Surrogate-model predictions

compound; method; interfacial work of separation [J m⁻²]
P63/mmc Co(10-11) on Fm-3m Pt(110); ML-estimated r²SCAN+rVV10; 4.34